CdZn2Be2S5 (C2) by ML-G0W0 with spin-orbit coupling => estimated band gap 4.36 eV
CaNiO3 (P6_322) by ML-DD-r²SCANH with spin-orbit coupling => estimated band gap 3.56 eV
K2Si2Te3Se (I422) by ML-HSE06 hybrid DFT => estimated band gap 2.50 eV
Co4Au3Mn (I4/mmm) by ML-HSE06 hybrid DFT => estimated band gap 0.00 eV
Cs3Y3ZrS8 (R-3m) by ML-HSE06 hybrid DFT => estimated band gap 2.75 eV
TlPr4Te3 (I4/mmm) by ML-HSE06 hybrid DFT (remark: 4f levels left out) => estimated band gap 0.00 eV
melilite-type Dy2Be2GeO7 by ML-HSE06 hybrid DFT (remark: 4f levels left out) => estimated band gap 6.38 eV
PdAsZn (P2_1/c) by ML-HSE06 hybrid DFT => estimated band gap 0.00 eV
K5Ti4O6F9 (P-3m1) by ML-HSE06 hybrid DFT => estimated band gap 4.08 eV
Ca3TiCr2O18 (C2/m) by ML-HSE06 hybrid DFT => estimated band gap 2.93 eV
LaAm3O4Te2 (P4mm) by ML-HSE06 hybrid DFT => estimated band gap 0.50 eV
CuPb2O5 (Pnma) by ML-HSE06 hybrid DFT => estimated band gap 0.66 eV
Y6Lu4Al5Bi5O30 (P2_1/c) by ML-HSE06 hybrid DFT => estimated band gap 3.70 eV
Ag2ZnSiSe4 (I-42m) by ML-HSE06 hybrid DFT => estimated band gap 1.41 eV
Tl3CdBr2Cl3 (C2/m) by ML-DD-r²SCANH with spin-orbit coupling => estimated band gap 3.80 eV
Pb3ICl7 (P3m1) by ML-HSE06 hybrid DFT => estimated band gap 2.97 eV
YScSe2 (R3m) by ML-HSE06 hybrid DFT => estimated band gap 0.00 eV
Cs6Na4Zn5O10 (I4/mmm) by ML-DD-r²SCANH with spin-orbit coupling => estimated band gap 4.74 eV
La2RhScSe5 (Cmc2_1) by ML-HSE06 hybrid DFT => estimated band gap 0.31 eV
HfSnSe3 (P2_1/m) by ML-HSE06 hybrid DFT => estimated band gap 0.70 eV
Mg2SnI6 (Fdd2) by ML-HSE06 hybrid DFT => estimated band gap 3.10 eV
MgBr2 (P42/mnm) by an ML model of an optimally tuned hybrid with spin-orbit coupling => estimated band gap 6.44 eV
Mg24BaCa7O32 (P-42m) by ML-DD-r²SCANH with spin-orbit coupling => estimated band gap 6.92 eV
potassium lanthanum tetraphosphate (P2_1) by ML-HSE06 hybrid DFT => estimated band gap 7.59 eV
WMn2N2 (P63/mmc) by ML-HSE06 hybrid DFT => estimated band gap 0.00 eV
CuAgSeCl (P4mm) by ML-HSE06 hybrid DFT => estimated band gap 0.00 eV
Ca2CdInBi3 (C2/m) by ML-HSE06 hybrid DFT => estimated band gap 0.04 eV
MgTi5PtO12 (P4_32_12) by ML-HSE06 hybrid DFT => estimated band gap 2.76 eV
Cs5YV2O8Te (P6_3/mmc) by an ML model of an optimally tuned hybrid with spin-orbit coupling => estimated band gap 3.73 eV
K4CaO3 (Imm2) by ML-HSE06 hybrid DFT => estimated band gap 3.05 eV
Sr3WN4 (C2/c) by ML-HSE06 hybrid DFT => estimated band gap 3.23 eV
Cs5Rb5NaLiF12 (C2/m) by ML-HSE06 hybrid DFT => estimated band gap 7.28 eV